# Estimates from a network trained on simulations for materials that may not exist (not simulated directly)

amorphous Ga12P33Te9Se46 by an ML model of a learned potential => mass density 4.17 g/cc
amorphous (La2O3)0.395(Ta2O5)0.218(SiO2)0.387 by an ML model of a learned potential => mass density 5.94 g/cc
amorphous Ga8Si4As4Se84 by an ML model of a learned potential => mass density 4.09 g/cc
amorphous As70Se30 (at.%) by an ML model of a learned potential => mass density 4.40 g/cc